# Neural-network predictions for known or invented materials (not calculations)

According to ML-r²SCAN+rVV10 with HSE06 band edges, C2/m ZnV2O6(001) on F-43m InP(110) has a hole barrier from ZnV2O6 into InP of -2.0 eV.

At the ML-r²SCAN+rVV10 with HSE06 band edges level, the cubic C(111)/Bi2Al4O9(100) heterojunction, coincidence cell 2 shows a hole barrier from C into Bi2Al4O9 of -0.9 eV.